Q: What does ML-r²SCAN give for amorphous Ag41Sb14Ge11Se34 (remark: a learned potential made the glass)?
A: The static relative permittivity ε_r is 24.1.

Q: What does ML-r²SCAN give for amorphous SiO2/HfO2 with an oxide layer of Ho (remark: a learned potential made the glass; this method failed a lab check; the HfO2 is largely crystalline)?
A: The ΔVt is -0.340 V.